Estimates for ideal, clean interfaces

At the ML-estimated r2SCAN+rVV10 level, Zn(10-10) (P63/mmc)/W(110) (Pm-3n) shows a work of separation of 3.7 J/m².
At the ML-estimated r2SCAN+rVV10 level, Fm-3m Ca(111) on Fm-3m PaN(100) shows a work of separation of 1.29 J/m².
According to ML-estimated r2SCAN+rVV10, Nb5Se4(110) (I4/m)/MnF2(110) (P42/mnm) (remark: this method failed a lab check: work of separation) has a work of separation of 1.03 J/m².
At the ML-estimated r2SCAN+rVV10 level, Nb3Au(110) (Pm-3n)/LiPb(11-20) (R-3m) shows a work of separation of 2.39 J/m².
According to ML-estimated r2SCAN+rVV10, PrPt2(110) (Fd-3m)/MoS2(0001) (P63/mmc) (remark: this method failed a lab check: work of separation) has a work of separation of 1.06 J/m².
At the ML-estimated r2SCAN+rVV10 level, Cu2ZnSnS4(001) (I-4)/ZnO(11-20) (P63mc) shows a work of separation of 1.28 J/m².
At the ML-estimated r2SCAN+rVV10 level, Cr5B3(001) (I4/mcm)/Sb2S3(100) (Pnma) (remark: this method failed a lab check: work of separation) shows a work of separation of 3.49 J/m².
At the ML-estimated r2SCAN+rVV10 level, Hf5Te4(110) (I4/m)/ZrRh3(100) (Pm-3m) shows a work of separation of 2.69 J/m².